Estimates, from a fitted model

# ML-estimated Vickers hardness H_V [GPa]
F14In3Na5 | 1.22
Nb0.99Ge0.01 | 1.01
FeIn2O4 | 7.6
AlNbZr | 8.0
CuNi2S3 | 2.24
Hf3NO2 | 20.1
Pd2.09Pt0.91 | 0.80
Tb2Sm3Mn3Ag5Te13 | 1.50
B7Mn2Re7 | 19.7
HfAg8S6 | 0.80
Na4Rh23 | 2.38
ILu7 | 1.64
Er0.9Sm0.1Mn2Ge2 | 4.76
CsO2Pr | 4.04
Au5Nb4 | 3.27
La0.9Ti0.1 | 0.65